| Compound | Symmetry | Theory | Elastic constant C12 [GPa] |
|---|---|---|---|
| LaY2Al6 | P6/mmm | ML-r²SCAN | 39 |
| Y10NiGa3 | #194 | ML-r²SCAN | 38 |
| Li8Y5TaAg6Pb3 | P63/mcm | ML-r²SCAN | 36 |
| C9H16F2NO8Nd | P-1 | ML-r2SCAN+rVV10 | 17 |
| Na2SnP2O7 | #2 | ML-r²SCAN | 17 |
| Ni3Ir2Zr2 | #12 | ML-r²SCAN | 176 |
| La6RhTe2 | #189 | ML-r2SCAN+rVV10 | 38 |
| Ca2La2Al5Ga5Ni2 | P3m1 | ML-r²SCAN | 44 |
| LaSeCl | #129 | ML-r²SCAN | 51 |
| Cu5In2S7 | #5 | ML-r²SCAN | 66 |
| Sr3NiNb2O9 | #164 | ML-r2SCAN+U | 99 |
| Ba2Pt4InGe3 | #115 | ML-r²SCAN | 57 |
| Ca3TeS2 | #164 | ML-r2SCAN+rVV10 | 29 |
| CaAgMgF6 | #102 | ML-r²SCAN | 93 |
| LaYRu2Ge4 | #99 | ML-r²SCAN | 79 |
| Mg4Cu3Bi | #166 | ML-r²SCAN | 44 |
| LaNiB | P-31m | ML-r²SCAN | 61 |
| Tl6HgSb3MoAu3S14 | P21 | ML-r2SCAN+rVV10 | 17 |
| Y6Ge3OSe2 | #12 | ML-r2SCAN+rVV10 | 36 |
| AgCuIn10S16 | #115 | ML-r²SCAN | 46 |
| La4AlGa2Rh | P4/mmm | ML-r²SCAN | 45 |
| K2BiInS4 | Pmn21 | ML-r2SCAN+rVV10 | 17 |
| CaGe3MnO8 | C2 | ML-r2SCAN+U | 76 |
| Ba7Ca5Ti2O16 | #140 | ML-r²SCAN | 56 |